Estimates for ideal, clean interfaces

{"compound": "Ta2Si (112) deposited on LiTl (110)", "method": "surrogate r2SCAN+rVV10", "work of separation [J/m²]": 2.2}
{"compound": "Pt (110) deposited on ZrC (100)", "method": "surrogate r2SCAN+rVV10", "work of separation [J/m²]": 3.7}
{"compound": "Sr2Ta2O7 (010) deposited on ThOTe (001)", "method": "surrogate r2SCAN+rVV10", "work of separation [J/m²]": 0.3}
{"compound": "NbPd3 (112) deposited on TiAl3 (101)", "method": "surrogate r2SCAN+rVV10", "work of separation [J/m²]": 3.8}